# Surrogate-model predictions for materials that may not exist (not first-principles results)

With an ML model of the study of a defect (r²SCAN, against HSE06's band edges), we obtain for interstitial H in IrN2 in P21/c (remark: further charges may be stable) a ΔHf of the defect at EF = E_VBM + Eg/2 in its most favorable growth limit of 2.79 eV.

With ML-r²SCAN with HSE06 band edges, we obtain for a chlorine-for-oxygen substitution (Cl_O) in In2O4Sr in Pnma, orthorhombic (at the defect's most favorable μ limit) (remark: further charges may be stable) a defect formation energy with EF halfway between the VBM and CBM of 1.07 eV.

With ML-r²SCAN with HSE06 band edges, we obtain for a hydrogen interstitial (H_i) in AlCa3P3 in Pnma, orthorhombic (at the defect's most favorable μ limit) (remark: further charges may be stable) a defect formation energy with EF halfway between the VBM and CBM of 0.99 eV.

Calculations on a vanadium-for-titanium substitution in O3SnTi in P21/m, monoclinic (at the defect's most favorable μ limit) with ML-r²SCAN+rVV10 with HSE06 band edges (remark: further charges may be stable) yield a defect formation energy with EF halfway between the VBM and CBM of 0.20 eV.

With an ML model of the study of a defect (r²SCAN+rVV10, against HSE06's band edges), we obtain for a hydrogen interstitial (H_i) in AuBiPb3S4Se in Cm, monoclinic (remark: further charges may be stable) a ΔHf of the defect at EF = E_VBM + Eg/2 in its most favorable growth limit of 0.94 eV.

With ML-r²SCAN with HSE06 band edges, we obtain for a lithium-for-magnesium substitution (Li_Mg) in Mg6O8Ti in Fm-3m, cubic (at the defect's most favorable μ limit) (remark: further charges may be stable) a defect formation energy with EF halfway between the VBM and CBM of 0.08 eV.

With ML-r²SCAN with HSE06 band edges, we obtain for a nitrogen-for-oxygen substitution (N_O) in AsO64Sc31 in Cm, monoclinic (at the defect's most favorable μ limit) (remark: further charges may be stable) a defect formation energy with EF halfway between the VBM and CBM of 3.58 eV.

With ML-r²SCAN with HSE06 band edges, we obtain for an oxygen interstitial (O_i) in BiNbO4 in P21/c, monoclinic (at the defect's most favorable μ limit) (remark: further charges may be stable) a defect formation energy with EF halfway between the VBM and CBM of 1.70 eV.

With ML-r²SCAN with HSE06 band edges, we obtain for a cadmium-on-hydrogen antisite (Cd_H) in CdHO3P in R-3, rhombohedral (at the defect's most favorable μ limit) (remark: further charges may be stable) a defect formation energy with EF halfway between the VBM and CBM of 1.32 eV.

With ML-r²SCAN with HSE06 band edges, we obtain for S vacancy in Zn3Be3Se4S2 in Cm (in the growth that favours it most) (remark: further charges may be stable) a defect formation energy with EF halfway between the VBM and CBM of 2.06 eV.

With ML-r²SCAN+rVV10 with HSE06 band edges, we obtain for a selenium-for-oxygen substitution (Se_O) in O12S3Sn2 in P-1, triclinic (at the defect's most favorable μ limit) (remark: further charges may be stable) a defect formation energy with EF halfway between the VBM and CBM of 1.59 eV.

Calculations on interstitial As in Ag3AsS4 in Pmn21 (in the growth that favours it most) with ML-r²SCAN with HSE06 band edges (remark: further charges may be stable) yield a defect formation energy with EF halfway between the VBM and CBM of 1.81 eV.

With an ML model of the study of a defect (r²SCAN, against HSE06's band edges), we obtain for a fluorine-for-oxygen substitution (F_O) in Ca4O9V2 in P21, monoclinic (remark: further charges may be stable) a ΔHf of the defect at EF = E_VBM + Eg/2 in its most favorable growth limit of -0.52 eV.

With ML-r²SCAN with HSE06 band edges, we obtain for Sc on Si's site in Ag2ZnSiSe4 in I-4 (in the growth that favours it most) (remark: further charges may be stable) a defect formation energy with EF halfway between the VBM and CBM of 0.92 eV.

With an ML model of the study of a defect (r²SCAN, against HSE06's band edges), we obtain for the oxygen vacancy (V_O) in BaGe2O7Ti in C2, monoclinic (remark: further charges may be stable) a ΔHf of the defect at EF = E_VBM + Eg/2 in its most favorable growth limit of -0.14 eV.

With ML-r²SCAN+rVV10 with HSE06 band edges, we obtain for a phosphorus-for-selenium substitution (P_Se) in AsGeSe in C2/m, monoclinic (at the defect's most favorable μ limit) (remark: further charges may be stable) a defect formation energy with EF halfway between the VBM and CBM of 0.82 eV.